Surrogate-model predictions

F-43m TmNiSb(110) on P21/m Bi2In4S9(001)
functional: ML-estimated r2SCAN+rVV10
ideal work of separation (W$_{sep}$): 1.58 J/m2

rhombohedral NaYS$_{2}$(0001) grown on monoclinic Y$_{2}$Si$_{2}$O$_{7}$(110)
functional: ML-estimated r2SCAN+rVV10
ideal work of separation (W$_{sep}$): 0.66 J/m2

Cmcm NbB(010) on Pna21 ZnCl2(110)
functional: ML-estimated r2SCAN+rVV10
remark: this method failed a lab check: work of separation
ideal work of separation (W$_{sep}$): 1.57 J/m2

Tl(0001) bonded to MoSi-terminated Mo$_{3}$Si(001)
functional: ML-estimated r2SCAN+rVV10
remark: this method has passed no lab check, and failed one on pairs that react
separation work: 1.64 J/m2

hexagonal ScB$_{2}$(11$\bar{2}$0) grown on tetragonal TaTe$_{4}$(100)
functional: ML-estimated r2SCAN+rVV10
ideal work of separation (W$_{sep}$): 1.35 J/m2

P4/nmm TmOI(001) on Pnnm FeP2(101)
functional: ML-estimated r2SCAN+rVV10
ideal work of separation (W$_{sep}$): 0.63 J/m2

cubic ScPdSb(110) grown on tetragonal InGaSb$_{2}$(100) [zincblende (110)]
functional: ML-estimated r2SCAN+rVV10
ideal work of separation (W$_{sep}$): 1.87 J/m2

hexagonal MoC(10$\bar{1}$0) grown on L12 VIr$_{3}$(110)
functional: ML-estimated r2SCAN+rVV10
ideal work of separation (W$_{sep}$): 5.41 J/m2